Machine-learning estimates for known or invented materials (not calculations):

| Crystal | Symmetry | Theory | Mass density [g/cm3] |
|---|---|---|---|
| CdGe2Te3 | #71 | ML-r²SCAN+rVV10 | 6.50 |
| Mg2NbP2 | P-3m1 | ML-r²SCAN+rVV10 | 3.54 |
| Ti3ReNiPt3 | #99 | ML-r²SCAN | 13.8 |
| chalcopyrite CdSiSb2 | - | ML-HSE06+D3 | 5.55 |
| C6H5N2RbO6 | #5 | ML-r²SCAN+rVV10 | 2.22 |
| CaSc8Te2PSe6 | #166 | ML-r²SCAN | 4.85 |
| Ta8Ti3TeSe17 | I-4m2 | ML-optB86b-vdW | 8.22 |
| ScTa2Mn9 | #166 | ML-r²SCAN | 8.45 |